Machine-learning estimates, not calculations

| Formula | Symmetry | Case | Theory | Remark | Transition level above valence band (+1/-1) [eV] |
|---|---|---|---|---|---|
| α-quartz O<sub>2</sub>Si | P3<sub>2</sub>21 | complex formed by a germanium substitutional on silicon and interstitial copper | ML-predicted HSE06 | shallow levels aren't counted | 5.02 |